A fitted model's guesses (not calculations)

ML-r2SCAN meta-GGA gives TlAc2Ge2 (#127) a K0 of 54 GPa.

ML-r2SCAN meta-GGA predicts that Zr2CsN3 (#164) has a K0 of 135 GPa.

ML-r2SCAN meta-GGA predicts that VF2 (vanadium difluoride) (#62) has a K0 of 43.0 GPa.

ML-r2SCAN meta-GGA gives Ni3Ho2Si5 (#72) a K0 of 147 GPa.